Compound & Space group & Theory & Estimated energy band gap [eV] \\
\hline
Ni$_{3}$Cu & P6$_{3}$/mmc & ML-r2SCAN & 0.00 \\